Approximate values from a learned model for known or invented materials (not simulated directly):

ZnFe2F8 (P-4)
functional: ML-r2SCAN+U shifted to the HSE06 gap
refractive index n (λ → ∞): 1.548

Ba8In2Co5Pd7 (P-3m1)
functional: ML-r²SCAN
reflectance (λ = 650 nm): 48.5 %

VCr11 (Immm)
functional: ML-r²SCAN
Poisson's ratio (μ): 0.135

BaY4Al10NiAu17 (P-31m)
functional: ML-r²SCAN
visible light transmittance of a 10 nm film: 30.1 %

CoPtS2 (P-4m2)
functional: ML-r2SCAN+rVV10
single-crystal elastic constant C33: 218 GPa

Nb3CSe3 (P2_1/m)
functional: ML-r²SCAN
imaginary part of the interband dielectric function at 1.5 eV: 20.9

Gd3Al2In3Co2Ni9 (P4mm)
functional: ML-r²SCAN
remark: probably metallic, and in good metals electrons carry most of the heat
κ_min: 0.826 W/m-K

AgZrVO5 (C2/c)
functional: ML-HSE06
electronic zero-frequency reflectivity R(0): 0.115

monoclinic MoO2(010) on a SrS2(001) substrate
functional: ML-r2SCAN+rVV10 with HSE06 band edges
remark: this method failed a lab check
EF − Ev at the interface: 0.70 eV

Y4HfCo5 (P4/mmm)
functional: ML-r²SCAN
ρ: 7.41 g/cm³

Na2HoCeF8 (I-4m2)
functional: ML-r2SCAN shifted to the HSE06 gap
no(589 nm): 1.46

melilite Sr2CoSi2O7, (100) slab
functional: ML-r2SCAN+U
tensile surface stress τ averaged over in-plane directions: 0.78 N/m

Mn2Sb (P4/nmm)
functional: ML-r²SCAN
αs (opaque sample): 51.3 %

SrLaAl (Amm2)
functional: ML-r²SCAN
first (lowest) plasmon energy: 10.6 eV

AgIn2AsS2 (I-4m2), tin replacing indium (Sn_In)
functional: ML-HSE06
remark: further charges may be stable
Ec − ε(+/0): 0.00 eV

C12H9BrO4Se2 (P-1)
functional: ML-r2SCAN+rVV10 shifted to the HSE06 gap
α_dir(589 nm): 0.0 per μm